Machine-learning estimates, not calculations

{"formula": "Cu2O", "sg": "Pn-3m", "case": "Ca on Cu's site next to Mn on Cu's site", "xc": "ML-estimated HSE06", "binding energy (positive if they attract) (Ca_Cu(+1) + Mn_Cu(0) → Ca_Cu–Mn_Cu(+1)) [eV]": 0.38}
{"formula": "hexagonal La2O3", "sg": "P-3m1", "case": "Ge on La's site next to Se on O's site", "xc": "ML-predicted HSE06", "binding energy (positive if they attract) (Ge_La(+1) + Se_O(0) → Ge_La–Se_O(+1)) [eV]": 1.32}